Rough figures, taken from calculations and perturbed at random

{"formula": "α-Al2O3", "case": "Y_Al substitutional defect next to the Mg_Al substitutional defect", "xc": "approximate HSE06", "transition level above valence band (+1/0) [eV]": 0.19}